Estimates for ideal, clean interfaces

ML-estimated r2SCAN+rVV10 run on orthorhombic PtSi(011)/tetragonal TiAl(001) stack finished: work of separation per unit area = 3.9 J m⁻²
ML-estimated r2SCAN+rVV10 run on cubic LaRu2(100)/cubic YIr2(100) stack finished: work of separation per unit area = 4.4 J m⁻²
ML-estimated r2SCAN+rVV10 run on P4/mmm CuAu(101) on Fm-3m LaS(100) finished: work of separation per unit area = 1.9 J m⁻²
ML-estimated r2SCAN+rVV10 run on hexagonal BN(0001)/cubic CdTe(111)A stack finished: work of separation per unit area = 0.3 J m⁻²
ML-estimated r2SCAN+rVV10 run on NiAl(110)/LaOCl(001) interface (remark: this method failed a lab check: a work of adhesion's change between two substrates) finished: interface separation energy = 0.3 J m⁻²
ML-estimated r2SCAN+rVV10 run on orthorhombic Pd7Se4(110)/α-Th(111) stack finished: work of separation per unit area = 3.4 J m⁻²
ML-estimated r2SCAN+rVV10 run on cubic YIr2(111)/cubic LaZn(100) stack finished: work of separation per unit area = 3.4 J m⁻²
ML-estimated r2SCAN+rVV10 run on orthorhombic Pd3S(110)/cubic perovskite KMgH3(110) stack (remark: this method failed a lab check: work of separation) finished: work of separation per unit area = 2 J m⁻²
ML-estimated r2SCAN+rVV10 run on Nb(110)/LiTaO3(11−20) interface (remark: this method failed a lab check: a work of adhesion's change between two substrates) finished: interface separation energy = 2.3 J m⁻²
ML-estimated r2SCAN+rVV10 run on hcp Er(10-10)/orthorhombic Hf3AlN(021) stack finished: work of separation per unit area = 3.2 J m⁻²
ML-estimated r2SCAN+rVV10 run on I4/mcm Co2B(101) on I41md TaAs(103) finished: work of separation per unit area = 2.8 J m⁻²
ML-estimated r2SCAN+rVV10 run on Fd-3m ScNi2(100) on Fd-3m Lu2Ti2O7(100) (remark: this method failed a lab check: work of separation) finished: work of separation per unit area = 2.7 J m⁻²
ML-estimated r2SCAN+rVV10 run on Cmcm HfGe2(010) on Fd-3m YRh2(100) finished: work of separation per unit area = 3.6 J m⁻²
ML-estimated r2SCAN+rVV10 run on tetragonal TaAs(101)/tetragonal MoSi2(001) stack finished: work of separation per unit area = 2.8 J m⁻²
ML-estimated r2SCAN+rVV10 run on pyrite-type PdAs2(110)/tetragonal CrO2(100) stack finished: work of separation per unit area = 1.3 J m⁻²
ML-estimated r2SCAN+rVV10 run on P213 RuSi(100) on C2/c Y2GeO5(110) finished: work of separation per unit area = 1.6 J m⁻²
ML-estimated r2SCAN+rVV10 run on cubic ZrN(100)/tetragonal ThOSe(001) stack (remark: this method failed a lab check: work of separation) finished: work of separation per unit area = 1 J m⁻²
ML-estimated r2SCAN+rVV10 run on monoclinic Pt3Si(11-1)/TiSi2(001) (Fddd) stack finished: work of separation per unit area = 3.8 J m⁻²
ML-estimated r2SCAN+rVV10 run on R-3m Y2C(10-14) on Pm-3m CoAl(100) finished: work of separation per unit area = 3.7 J m⁻²
ML-estimated r2SCAN+rVV10 run on Sr(111)/N-ended ε-TaN-type TaN(11−21) interface (remark: this method has passed no lab check, and failed one on pairs that react) finished: interface separation energy = 2.3 J m⁻²
ML-estimated r2SCAN+rVV10 run on rhombohedral Th3N4(0001)/trigonal CaI2(0001) stack finished: work of separation per unit area = 0.2 J m⁻²
ML-estimated r2SCAN+rVV10 run on rhombohedral PtTe(0001)/monoclinic Ca3V2O8(100) stack (remark: this method failed a lab check: work of separation) finished: work of separation per unit area = 0.4 J m⁻²
ML-estimated r2SCAN+rVV10 run on cubic LaB6(111)/orthorhombic Ni3B(010) stack finished: work of separation per unit area = 3.5 J m⁻²
ML-estimated r2SCAN+rVV10 run on hexagonal WN(10-12)/orthorhombic Sr2PdO3(001) stack (remark: this method failed a lab check: work of separation) finished: work of separation per unit area = 2.2 J m⁻²